ML estimates for known or invented materials (not simulated directly)

| crystal | space group | system | method | remark | result |
|---|---|---|---|---|---|
| spinel cobalt gallate | - | - | ML-PBEsol+U | - | static dielectric constant κ 10.9 |
| Ti₄InRe₃C₃Se | P2₁/m, no. 11 | (102̄) face | an ML model of the study of adsorption in HSE06 (starting from r2SCAN+rVV10's structures) | - | E_ads of CO (HSE06) -1.80 eV |
| GeRu₂P₂ | I4/mmm, no. 139 | - | ML-r2SCAN | - | G 87 GPa |
| MgSc2S4 | Cmc21 | neutral Mg vacancy, Mg-rich | ML-r2SCAN+rVV10 | - | formation energy E_f 5.28 eV |
| Nb5TaC6 | C2/m | (10-1) surface | ML-RPBE | - | RPBE-calculated adsorption energy E_ads for OH -0.48 eV |
| InO | P63mc | - | ML-r2SCAN | - | average linear thermal expansion coefficient at room temperature 5.5 ppm/°C |
| TiGeRu | C2/c, no. 15 | - | ML-LDA | - | predicted Eg 0.00 eV |
| amorphous SiO2/HfO2 with an oxide layer of 50% Sr and 50% La | - | - | ML-r2SCAN | a learned potential made the glass; this method failed a lab check; the HfO2 is largely crystalline | ΔVth -0.947 V |
| ScYO3 | P63/mmc | - | ML-r2SCAN | - | hole eff. mass 1.53 m_e |
| copper molybdenum oxide Cu₃MoO₆ | P2₁/c, no. 14 | (100) face | ML-r2SCAN+rVV10 | - | surface energy 0.84 J m⁻² |
| SrLuON | Pmc2₁, no. 26 | V_{O}× center, μ_O at the O-rich limit | ML-r2SCAN | - | formation energy E_f 6.73 eV |
| Ag₂CdSiTeS₃ | Cm, no. 8 | Ce_{Cd} center | ML-HSE06 | further charges may be stable | (+/0) thermodynamic transition level above the valence band edge 1.42 eV |
| HfB₂(101̄1)/RbI(110) | - | - | ML-r2SCAN+rVV10 | this method failed a lab check | work of separation W_sep 0.53 J m⁻² |
| Ge/AlₓGa₁₋ₓAs (x = 0.6875) interface, coherently strained to (001)-oriented Si₀.₇₅Ge₀.₂₅ | - | - | ML-HSE06 + SOC | this method failed a lab check | CBM of Al₀.₆₈₇₅Ga₀.₃₁₂₅As relative to Ge -0.07 eV |
| Na₃P₆N₁₁ | P4₁32, no. 213 | - | ML-r2SCAN | - | G 65 GPa |
| amorphous Si₀.₅₁Zn₀.₄Ga₀.₀₉O₁.₅₆ | - | - | ML-r2SCAN+rVV10 | a learned potential made the glass | E-modulus 72 GPa |